RbK3O2 (P-4m2) by ML-r2SCAN+rVV10 shifted to the HSE06 gap => Abbe number 15.3
Pb2ZrGeO6 (I-43m, #217) by ML-r2SCAN shifted to the HSE06 gap => Abbe number 21.8
Li2H4C4S2O (P-1) by ML-r2SCAN+rVV10 shifted to the HSE06 gap => Abbe number 21.3
GdBiBr6 (C2, #5) by ML-r2SCAN+rVV10 shifted to the HSE06 gap => Abbe number 21.7
CsRbH2 (P4/mmm) by ML-r2SCAN+rVV10 shifted to the HSE06 gap => Abbe number 15.1
CaGa2GeO6 (C2/c, #15) by ML-r2SCAN shifted to the HSE06 gap => Abbe number 42.4
CaAg2SnF8 (Pmmm, #47) by ML-r2SCAN shifted to the HSE06 gap => Abbe number 49.7
NaNiF4 (P21/c, #14) by ML-r2SCAN+U shifted to the HSE06 gap => Abbe number 12.4
CsZnGeOF5 (Imma, #74) by ML-r2SCAN shifted to the HSE06 gap => Abbe number 77
KCdAs3O9 (P-6c2) by ML-r2SCAN shifted to the HSE06 gap => Abbe number 46.2
CsCdPdF5 (Imma, #74) by ML-r2SCAN shifted to the HSE06 gap => Abbe number 39.6
FrUH2Cl8 (P-1, #2) by ML-r2SCAN+rVV10 shifted to the HSE06 gap => Abbe number 33.1
CeV2FeAs4O15 (Pna21, #33) by ML-r2SCAN+U shifted to the HSE06 gap => Abbe number 15.7
Ag2Ni3(VO4)2(OH)2 (C2/m, #12) by ML-r2SCAN+U shifted to the HSE06 gap => Abbe number 17.2
BaCa3Ti4O12 (P4/mmm, #123) by ML-r2SCAN shifted to the HSE06 gap => Abbe number 17.7
Mn3Tl2I8 (Cmce) by ML-r2SCAN+U+rVV10 shifted to the HSE06 gap => Abbe number 13.7